Estimates, from a fitted model

For each compound: ML-estimated heat of formation [eV/atom]; ML-estimated Young's modulus [gigapascals]; ML-estimated atomic volume Ω [Å³]; ML-estimated thermal conductivity k [W/(cm K)]
CdK₂Br₄, -1.66 18.3 34 0.0076
Nd₂Si₃Co₆O₁₅, -2.44 143 11.6 0.0270
Rb₄O₃, -1.21 26.8 24 0.0115
SmGaO3, -3.09 232 11.3 0.061
Rh₀.₉₅Ru₀.₀₅ZrF₆.₅ (Pm3̄m), -2.98 47.0 15.3 0.0247
Hg₃Se₂ICl (C2/m), -0.43 25.5 30 0.00295
F₄RbTm, -3.96 57 16.9 0.0216
Sr₃N₂ (strontium nitride), -0.70 69 23 0.0241
Sr5Hg3, -0.42 25.4 37 0.147
Y₆O₅, -2.92 183 15.5 0.146
Rh₂.₆₁Zr₀.₃₉O₄, -1.31 188 10.8 0.076
TaBr₄ (tantalum tetrabromide), -1.04 24.5 29 0.0107
CaN, -0.83 96 17.3 0.054
TbBrO, -3.27 70 20 0.0314
Ho2ErP2Sb, -1.53 125 24 0.052
Cr₂Te, -0.17 79 17.4 0.0403